Calculated results with some random noise added

compound & case & theory & (-1/-3) level relative to the valence band maximum [eV] \\
\hline
baddeleyite-type HfO2 & defect pair of lutetium incorporated on the hafnium sublattice and tin incorporated on the hafnium sublattice & approximate DFT-HSE06 & 5.29 \\